Approximate values from a learned model for materials that may not exist (not simulated directly).

When the AlN/Zn0.75Cd0.25O heterojunction, coherently strained to (0001)-oriented GaN is calculated with ML-HSE06 + SOC (remark: this method failed a lab check), the hole barrier from the first layer into the second is -0.70 eV.
When the Al0.5In0.5As/In0.25Al0.75As0.25Sb0.75 heterojunction, coherently strained to (001)-oriented InP is calculated with ML-HSE06 + SOC (remark: this method failed a lab check), the hole barrier from the first layer into the second is -0.74 eV.
We ran ML-HSE06 + SOC on the GaSb0.875As0.125/GaAs heterojunction, coherently strained to (001)-oriented InAs (remark: this method failed a lab check) and found that its hole barrier from the first layer into the second is 0.21 eV.
When the Ga0.0625In0.9375As/Al0.75Ga0.25As0.4375Sb0.5625 heterojunction, coherently strained to (001)-oriented InAs is calculated with ML-HSE06 + SOC (remark: this method failed a lab check), the hole barrier from the first layer into the second is -0.14 eV.
We ran ML-HSE06 + SOC on the In0.375Ga0.625As0.75P0.25/In0.3125Al0.5Ga0.1875P heterojunction, coherently strained to (001)-oriented GaAs (remark: this method failed a lab check) and found that its hole barrier from the first layer into the second is 0.72 eV.
When the In0.4375Ga0.5625As0.8125P0.1875/MgTe0.125S0.875 heterojunction, coherently strained to (001)-oriented In0.1875Al0.8125Sb is calculated with ML-HSE06 + SOC (remark: this method failed a lab check), the hole barrier from the first layer into the second is 1.35 eV.
We ran ML-HSE06 + SOC on the AlSb0.5As0.5/In0.0625Al0.9375As0.8125Sb0.1875 heterojunction, coherently strained to (110)-oriented GaAs (remark: this method failed a lab check) and found that its hole barrier from the first layer into the second is 0.34 eV.
When the Al0.5In0.5As/AlP0.125As0.875 heterojunction, coherently strained to (001)-oriented Al0.8125Ga0.1875P is calculated with ML-HSE06 + SOC (remark: this method failed a lab check), the hole barrier from the first layer into the second is 0.56 eV.
When the In0.25Ga0.75As0.125Sb0.875/AlSb0.625As0.375 heterojunction, coherently strained to (001)-oriented ZnTe is calculated with ML-HSE06 + SOC (remark: this method failed a lab check), the hole barrier from the first layer into the second is 0.63 eV.
When the Ga0.375Al0.625As/In0.5625Al0.125Ga0.3125As heterojunction, coherently strained to (001)-oriented GaAs is calculated with ML-HSE06 + SOC (remark: this method failed a lab check), the hole barrier from the first layer into the second is -0.47 eV.
When the Al0.875In0.125P/Al0.5Ga0.5As0.75P0.25 heterojunction, coherently strained to (001)-oriented In0.3125Al0.6875P is calculated with ML-HSE06 + SOC (remark: this method failed a lab check), the hole barrier from the first layer into the second is -0.55 eV.
When the Ge0.9375Si0.0625/Ge0.6875Si0.3125 heterojunction, coherently strained to (001)-oriented Ge0.9Sn0.1 is calculated with ML-HSE06 + SOC (remark: this method failed a lab check), the hole barrier from the first layer into the second is 0.13 eV.
We ran ML-HSE06 + SOC on the GaSb/Al0.125Ga0.875As0.5625Sb0.4375 heterojunction, coherently strained to (001)-oriented GaSb (remark: this method failed a lab check) and found that its hole barrier from the first layer into the second is 0.14 eV.
When the Ga0.8125In0.1875As/Ge0.40625Si0.59375 heterojunction, coherently strained to (110)-oriented Ge is calculated with ML-HSE06 + SOC (remark: this method failed a lab check), the hole barrier from the first layer into the second is -0.07 eV.
When the GaSb0.5As0.5/Ga0.1875Al0.8125Sb heterojunction, coherently strained to (001)-oriented GaAs0.75P0.25 is calculated with ML-HSE06 + SOC (remark: this method failed a lab check), the hole barrier from the first layer into the second is -0.14 eV.
When In0.75Ga0.25As0.75Sb0.25/Al0.625Ga0.375As0.3125Sb0.6875 on InAs0.625P0.375(001) is calculated with ML-HSE06 + SOC (remark: this method failed a lab check), the hole barrier from the first layer into the second is 0.06 eV.
We ran ML-HSE06 + SOC on the Ga0.25In0.75P/Zn0.8125Mg0.1875S0.25Te0.75 heterojunction, coherently strained to (001)-oriented In0.9375Ga0.0625P (remark: this method failed a lab check) and found that its hole barrier from the first layer into the second is -0.19 eV.
We ran ML-HSE06 + SOC on the Ge0.90625Si0.09375/ZnS0.4375Se0.1875Te0.375 heterojunction, coherently strained to (110)-oriented Si0.96Ge0.04 (remark: this method failed a lab check) and found that its hole barrier from the first layer into the second is 1.09 eV.
When the CdSe/MgS heterojunction, coherently strained to (001)-oriented In0.0625Al0.9375P is calculated with ML-HSE06 + SOC (remark: this method failed a lab check), the hole barrier from the first layer into the second is 1.75 eV.
We ran ML-HSE06 + SOC on Si0.75Ge0.25/In0.0625Ga0.9375P on In0.25Al0.25Ga0.5As0.3125P0.6875(001) (remark: this method failed a lab check) and found that its hole barrier from the first layer into the second is 0.32 eV.
We ran ML-HSE06 + SOC on the Zn0.75Mg0.25O/Al0.875In0.125N heterojunction, coherently strained to (0001)-oriented GaN (remark: this method failed a lab check) and found that its hole barrier from the first layer into the second is 0.32 eV.
We ran ML-HSE06 + SOC on In0.1875Al0.8125As/Hg0.375Cd0.625S0.0625Se0.9375 on InP(110) (remark: this method failed a lab check) and found that its hole barrier from the first layer into the second is 0.12 eV.
When Si0.8125Ge0.125Sn0.0625/GaAs on Si(001) is calculated with ML-HSE06 + SOC (remark: this method failed a lab check), the hole barrier from the first layer into the second is -0.10 eV.
When the InP0.9375As0.0625/Al0.3125In0.6875As heterojunction, coherently strained to (001)-oriented InAs0.0625P0.9375 is calculated with ML-HSE06 + SOC (remark: this method failed a lab check), the hole barrier from the first layer into the second is -0.29 eV.
We ran ML-HSE06 + SOC on In0.625Al0.375As/AlAs0.75P0.25 on Si0.59Ge0.41(001) (remark: this method failed a lab check) and found that its hole barrier from the first layer into the second is 0.72 eV.
We ran ML-HSE06 + SOC on the Cd0.4375Zn0.5625Se/Al0.875In0.125As heterojunction, coherently strained to (001)-oriented InP (remark: this method failed a lab check) and found that its hole barrier from the first layer into the second is -0.56 eV.
We ran ML-HSE06 + SOC on Zn0.3125Cd0.6875Se/CdS0.75Se0.125Te0.125 on InP(001) (remark: this method failed a lab check) and found that its hole barrier from the first layer into the second is 0.07 eV.
When the Ge/GaP0.125As0.875 heterojunction, coherently strained to (001)-oriented GaAs is calculated with ML-HSE06 + SOC (remark: this method failed a lab check), the hole barrier from the first layer into the second is 0.61 eV.
When In0.375Al0.625As/In0.25Al0.25Ga0.5As on InP(001) is calculated with ML-HSE06 + SOC (remark: this method failed a lab check), the hole barrier from the first layer into the second is -0.25 eV.
When the In0.1875Al0.125Ga0.6875As/Ge0.75Si0.25 heterojunction, coherently strained to (001)-oriented Si is calculated with ML-HSE06 + SOC (remark: this method failed a lab check), the hole barrier from the first layer into the second is -0.30 eV.
When Ge0.875Sn0.125/Si0.40625Ge0.59375 on Si0.5Ge0.5(001) is calculated with ML-HSE06 + SOC (remark: this method failed a lab check), the hole barrier from the first layer into the second is 0.69 eV.
When In0.1875Ga0.8125Sb/AlAs0.25Sb0.75 on AlP0.0625Sb0.9375(001) is calculated with ML-HSE06 + SOC (remark: this method failed a lab check), the hole barrier from the first layer into the second is 0.59 eV.